Note: every value here is a machine-learned estimate of the named method's result; none was calculated or measured. Some random noise has been added.

For a system consisting of Al occupying one Ge site located at the Ge(001)/La5Si3 (relaxed from COD 1531377) boundary (remark: an idealized interface), the ML-predicted r2SCAN dopant segregation energy (best interface site relative to the semiconductor interior, negative if the interface is preferred) is -0.8 eV.
The ML-predicted r2SCAN prediction for the segregation energy per atom (most stable interface position minus a position inside the semiconductor) of the Cl_i defect at the interface of amorphous Hf0.5Zr0.5O1.45N0.36 on Si(001) (remark: an idealized interface; a learned potential made the glass) is about -3.5 eV.
The short answer is that the ML-predicted r2SCAN segregation energy (negative when the best interface site is more stable than a site inside the semiconductor) for the Cl_i defect at the interface between NiSi2 (fluorite type) and Ge(111) (remark: an idealized interface) is -0.6 eV.
In ML-predicted r2SCAN, the relaxed separation work (lower of the values for leaving the impurity on the film or on the substrate) associated with B-type pentoxide-type Nb2O5(111) coated with W(110), with C at 1.00 monolayer coverage at the boundary (remark: not checked against measurements) is about 0.0 J/m².
ML-predicted r2SCAN interfacial dopant segregation energy for the S_Ge substitutional defect at the buried interface of amorphous Lu2O3-covered Ge(001) (remark: an idealized interface; a learned potential made the glass): -1.12 eV.
Q: What is the ML-predicted r2SCAN+rVV10 film-substrate work of separation (including relaxation, with the impurity remaining on the surface where it is more stable) for the Ta(110)/Al2O3(100) (β-gallia structure) interface after the addition of a sheet density of 9.2e14 B atoms per cm² (remark: this method failed a lab check: a work of adhesion's change between two substrates)? A: about 1.03 J/m2.
Within ML-predicted HSE06, the neutral binding energy (referenced to the two isolated neutral defects, positive if pairing is favoured) for one O atom in an interstitial position with a single S atom replacing O as its nearest neighbour in β-Ga2O3 comes to 0.3 eV.
For Rh(111) deposited over 6.6 atoms/nm² of Mg on rhombohedral perovskite-type LaAlO3(10-14) (remark: this method failed a lab check: a work of adhesion's change between two substrates), the ML-predicted r2SCAN+rVV10 interfacial work of separation is about 1.4 J/m².
Question: For Ge with the Al interstitial sitting right next to the Al_i defect, what is the pair binding energy (neutral charge states, negative if unbound) in ML-predicted HSE06? Answer: about 1.22 eV.
Evaluating the relaxed work of separation (cost per unit area of detaching the film, with the impurity on the more favourable face) for the Ta(110)/N-ended Ta2N(11-21) (ε-Fe2N structure) boundary decorated with C impurities at 1.3e15 cm⁻² (remark: this method has passed no lab check, and failed one on pairs that react) with ML-predicted r2SCAN+rVV10 gives about 1.77 J/m².
When the first-neighbour pair formed by an extra Nb atom between lattice sites and the Ni interstitial in SiGe, ordered as zinc blende (the real alloy is random) is treated with ML-predicted HSE06, the binding energy (energy released when two neutral defects form a neutral pair) is 0.9 eV.
The ML-predicted HSE06 defect-pair binding energy (all species neutral, positive for attraction) for Si2N2O with As occupying one N site sitting right next to an empty O lattice site is 0.21 eV.
